Machine-learning estimates, not calculations

With surrogate r2SCAN+rVV10, we obtain for Immm RbO(001) on P-4m2 InGaAs2(001) [zincblende (100)] a separation work of 0.4 J/m². With surrogate r2SCAN+rVV10, we obtain for the Ca(001)/BaO-terminated BaZrO3(001) interface (remark: this method failed a lab check: a work of adhesion's change between two substrates) an ideal work of separation (W_sep) of 0.6 J/m². With surrogate r2SCAN+rVV10, we obtain for Pm-3m AuZn(110) on P63/mmc Mg(0001) a separation work of 2.1 J/m². Calculations on rhombohedral NaYS2(10-14)/cubic AlP(110) with surrogate r2SCAN+rVV10 yield a separation work of 0.8 J/m². Calculations on R-3m SrSn2As2(0001) on P-3m1 Er2O2Se(01-11) with surrogate r2SCAN+rVV10 (remark: this method failed a lab check: work of separation) yield a separation work of 0.3 J/m². With surrogate r2SCAN+rVV10, we obtain for tetragonal W2B(001)/cubic PaIr3(110) a separation work of 5.7 J/m². Calculations on orthorhombic MoO3(100)/orthorhombic ThS2(100) with surrogate r2SCAN+rVV10 yield a separation work of 0.8 J/m². With surrogate r2SCAN+rVV10, we obtain for Im-3m Nb(110) on F-43m VFeSb(110) (remark: this method failed a lab check: work of separation) a separation work of 3.9 J/m². With surrogate r2SCAN+rVV10, we obtain for Cu3Au(111) on Al-ended Ti2AlC(0001) (211 MAX structure) (remark: this method has passed no lab check, and failed one on pairs that react) an ideal work of separation (W_sep) of 3.1 J/m². With surrogate r2SCAN+rVV10, we obtain for K(110) on WB(110) (α-MoB structure) (remark: this method has passed no lab check, and failed one on pairs that react) an ideal work of separation (W_sep) of 1.2 J/m². Calculations on cubic NbRh3(111)/cubic ErMg(111) with surrogate r2SCAN+rVV10 yield a separation work of 3.8 J/m². Calculations on Pm-3m FeCo(110) on Pnma P2O5(100) with surrogate r2SCAN+rVV10 (remark: this method failed a lab check: work of separation) yield a separation work of 0.5 J/m². Calculations on cubic HoMg(110)/cubic BaF2(111) with surrogate r2SCAN+rVV10 (remark: this method failed a lab check: work of separation) yield a separation work of 0.7 J/m². With surrogate r2SCAN+rVV10, we obtain for cubic Th(111)/orthorhombic PbO(100) (remark: this method failed a lab check: work of separation) a separation work of 0.8 J/m². Calculations on orthorhombic YGe3(010)/tetragonal TaNi2(110) with surrogate r2SCAN+rVV10 yield a separation work of 4 J/m². Calculations on cubic KCl(110)/monoclinic As2Te3(201) with surrogate r2SCAN+rVV10 yield a separation work of 0.2 J/m².